Predictions of a model fitted to DFT for known or invented materials (not calculations)

Calculations on NbZrBi₃O₉ in #107 with ML-DFT (r2SCAN) yield an electron effective mass m* of 0.45 m₀.